README: all listed values are machine-learned estimates of what the stated method would give and should not be cited as calculations or measurements. Some random noise has been added.

In this work, the binding energy (positive = bound) for neutral defects for lithium in an interstitial position neighboring substitutional barium on the aluminum site in alpha-Al₂O₃ (No. 167) at the ML-HSE06 level is 6.80 eV.
[ML-r2SCAN+rVV10] The relaxed separation work (lower of the values for leaving the impurity on the film or on the substrate) for the Al(001)/Ga2O3(010) (β-gallia type) interface after the addition of 1.1e15 zirconium atoms per square centimetre (remark: this method failed a lab check: a work of adhesion's change between two substrates) is 3.0 J/m^2.
The value we adopt for the ML-r2SCAN+rVV10 separation energy per unit area (after relaxation, impurity kept on the side that minimizes the energy) of the Ru(0001)/litharge-type PbO(001) junction incorporating a sheet density of 1.2e15 sulfur atoms per cm² (remark: this method failed a lab check: a work of adhesion's change between two substrates) is about 0.68 J/m^2.
Within ML-HSE06, the pair binding energy (neutral defects, > 0 is attractive) for a vacancy of Si next to In on Si's site in zinc-blende SiGe (F-43m, an ordered alloy) comes to 1.67 eV.
Estimated complex binding energy for neutral pair from neutral constituents (energy released on pairing) for the strontium–chlorine complex (Sr_In–Clᵢ) in zinc-blende indium(III) phosphide (ML-HSE06): about 0.6 eV.
Property: trap binding energy (last interstitial only, all species neutral, positive if trapped); system: diamond-cubic Ge containing the fluorine interstitial attached to a monovacancy with one In substituted in its first shell; ML-HSE06 value: about 1.62 eV.
In the ML-r2SCAN description of interstitial aluminum at the interface that Si(001) forms with a-HfSiO4 (remark: an idealized interface; a learned potential made the glass), the segregation energy per atom (most stable interface position minus a position inside the semiconductor) is -2.22 eV.
In the case of a substitutional phosphorus atom at the interface that SiGe(001) forms with Tm (hcp) (remark: an idealized interface), the interface segregation energy from ML-r2SCAN is about -2.06 eV.
The ML-HSE06 data give the E_bind (neutral pair from neutral constituents, energy released on pairing) for a vacancy of Hf next to interstitial Na in HfSiO4 (I41/amd) as 8.8 eV.
[ML-r2SCAN] The interface segregation energy for the Pb/SiGe(001) interface with interstitial zinc (remark: an idealized interface) is -1.7 eV.
Result for the P–Co complex (P_Si–Co_Si) in 4H-SiC, ML-HSE06 level, pairing energy for neutral pair from neutral constituents (energy cost of separating the pair): 2.7 eV.
If ML-r2SCAN is used for an interface between Pt5Ga3 and Ge(001) containing sulfur on a host lattice site (remark: an idealized interface), the resulting dopant segregation energy (best interface site relative to the semiconductor interior, negative if the interface is preferred) is -1.94 eV.
